Neural-network predictions for materials that may not exist (not simulated directly).

ML-r2SCAN predicts that the AlN(0001)/FeB4 interface has a specific interface energy γi of 2.3 J m-2. ML-r2SCAN with HSE06 band edges predicts that Cr3Ge on GaP(001) (remark: this method failed a lab check) has an n-type Schottky barrier of 1.2 eV. ML-r2SCAN gives Pb4ZrGe3O12 in I4mm (remark: without LO-TO splitting) a highest phonon wavenumber at q = 0 (without LO–TO splitting) of 819 cm-1. ML-HSE06 predicts that Rb3LaY2Te6 in C2/m has an estimated E_gap of 2.1 eV. ML-r2SCAN+U and HSE06 gives AgPb2Ni2V3O12 in I41/acd a static εr of 19. ML-r2SCAN predicts that SrAg4Ba in F-43m has an estimated E_gap of 0.0 eV. ML-HSE06 predicts that the (210) Sr6Ta2O11 surface in P1 (from the bulk band edges) has a VBM depth below vacuum of 5.5 eV. ML-r2SCAN predicts that the BAs(001)/Hf3Si2 interface has a specific interface energy γi of 1.0 J m-2. ML-r2SCAN+U predicts that Cu12SbO4(PO4)7 in P1 has an estimated E_gap of 1.8 eV. ML-r2SCAN+rVV10 predicts that NdSc2Sb2 in P4/mbm has an unscreened plasma frequency of 2.2 eV. ML-HSE06+SOC gives the InxGa1−xAs (x = 0.5)/InxAl1−xP (x = 0.5625) heterojunction on a (001) InP substrate (remark: this method failed a lab check) a VBM of In0.5Ga0.5As relative to In0.5625Al0.4375P of 0.5 eV. ML-r2SCAN+U gives KRb2ErNp2CrO11 in C2/c an E_form of -2.8 eV per atom. ML-r2SCAN+rVV10 with HSE06 band edges gives tetragonal Ba2ZrO4(110) on top of monoclinic CaGa4O7(110) a VBM of Ba2ZrO4 relative to CaGa4O7 of 0.9 eV. ML-r2SCAN predicts that lutetium molybdate in C222 has an E_form of -2.7 eV per atom. ML-r2SCAN+rVV10 gives InSiPS in R3m (remark: without LO-TO splitting) a highest phonon wavenumber at q = 0 (without LO–TO splitting) of 491 cm-1. ML-r2SCAN with HSE06 band edges predicts that the In2AsP(110)/Hf2Ni interface (remark: this method failed a lab check) has an n-type Schottky barrier of -0.1 eV. ML-r2SCAN+rVV10 gives Zn4TeSe3 in R3m a bulk elastic modulus of 63 GPa. ML-r2SCAN predicts that a neutral vacancy on the vanadium sublattice in V5Li3 in Pmma (vanadium chemical potential at its upper limit) has a formation energy E_f of 1.5 eV. an ML model of the study of a defect (r2SCAN, against HSE06's band edges) predicts that the H interstitial in HgGa4Sb4Te in R3m (remark: further charges may be stable) has a defect formation energy E_f (EF at midgap, most favorable chemical potentials) of 1.6 eV. ML-HSE06+SOC gives the In0.125Al0.8125Ga0.0625As0.875Sb0.125/ZnxMg1−xSe (x = 0.5) heterojunction on a (110) GaAs0.8125Sb0.1875 substrate (remark: this method failed a lab check) a CBM of Zn0.5Mg0.5Se relative to In0.125Al0.8125Ga0.0625As0.875Sb0.125 of -0.1 eV. ML-r2SCAN predicts that a neutral vacancy on the S sublattice in Mg5Se4S in Immm (sulfur chemical potential at its upper limit) has a formation energy E_f of 4.7 eV. ML-r2SCAN predicts that a neutral N vacancy in NbZr2N2 in Immm (N-rich) has a formation energy E_f of 3.7 eV. ML-r2SCAN gives Zr-Al-La-O-N glass (cation ratio Zr:Al:La = 48:28:24, N/(N+O) = 0.49) (remark: a learned potential made the glass) a DC dielectric constant of 23. ML-r2SCAN+rVV10 predicts that Sn2WSeS3 in C2/m has a rigidity modulus of 19 GPa. ML-r2SCAN gives LaAlS2F2 in P4mm a conduction-band effective mass of 0.5 m0. ML-r2SCAN gives the (210) WRhNi surface in Pnma a workfunction of 5.0 eV. ML-rev-vdW-DF2 predicts that Y2OS2 in P4/nmm has an estimated E_gap of 0.9 eV. ML-r2SCAN gives TlMgAlF6 in P-31c (temperature: 300) a direction-averaged phonon thermal conductivity of the isotopically pure crystal at 300 K from the Boltzmann transport equation with r2SCAN of 1.6 W m⁻¹ K⁻¹. ML-HSE06+SOC predicts that the In0.1875Al0.6875Ga0.125As0.375P0.625/InxGa1−xAs (x = 0.1875) heterojunction on a (110) InP substrate (remark: this method failed a lab check) has a CBM of In0.1875Ga0.8125As relative to In0.1875Al0.6875Ga0.125As0.375P0.625 of -0.6 eV. ML-r2SCAN gives one zinc and one tantalum atom with their lattice sites swapped in TaZn3 in Pmmn (charge: 0) a formation energy of a close antisite pair of 2.0 eV. ML-r2SCAN with HSE06 band edges gives a substitutional Al impurity at the Bi site in bismuth trioxide in P21/c (growth conditions giving the lowest defect formation energy) (remark: further charges may be stable) a formation energy (EF = Eg/2) of 1.7 eV. ML-r2SCAN+rVV10 gives zirconium germanium oxide glass (Zr0.89Ge0.11O2) (remark: a learned potential made the glass) a Young's modulus of 134 GPa.